A fitted model's guesses (not first-principles results).

Calculations on TeSb$_{14}$O$_{24}$ (space group P1) with an ML model of a calculation of effective masses (r²SCAN on HSE06's structure, without spin-orbit coupling) yield an average hole effective mass of 8.0 m₀.

With ML-r²SCAN+U, we obtain for Rb$_2$CuNiF$_6$ (space group I4/mmm) a m$_h$ of 4.0 m₀.

With ML-DFT (r2SCAN), we obtain for Li$_4$Tl$_3$Ge$_2$SbO$_{12}$ (space group P-1) a m$_h$ of 4.0 m₀.

With ML-DFT (r2SCAN), we obtain for KNaPtTe$_2$ (space group Cmcm) a m$_h$ of 0.95 m₀.

With ML-r²SCAN+rVV10, we obtain for CaZn$_2$(AlO$_3$)$_2$ (space group P-3) a m$_h$ of 3.6 m₀.

Calculations on Y$_2$NiPdO$_6$ (space group C2/m) with ML-r²SCAN+U yield a m$_h$ of 2.00 m₀.

With ML-r²SCAN+rVV10, we obtain for C$_4$H$_{11}$BBrF$_4$N (space group P2$_1$/m) a m$_h$ of 7.2 m₀.

With ML-r²SCAN+U, we obtain for Zr2ZnBiMo2PbO10 (space group R3c) a m$_h$ of 3.6 m₀.

Calculations on CdPdTeO$_6$ (space group P-31c) with ML-r²SCAN+rVV10 yield a m$_h$ of 3.4 m₀.

Calculations on AcCa4Co2N4 (space group P4/ncc) with ML-DFT (r2SCAN) yield a m$_h$ of 8.9 m₀.

With ML-DFT (r2SCAN), we obtain for NaBiWMoO$_8$ (space group I-4) a m$_h$ of 1.65 m₀.

With ML-DFT (r2SCAN), we obtain for KEuO$_2$ (space group P6$_3$/mmc) a m$_h$ of 3.3 m₀.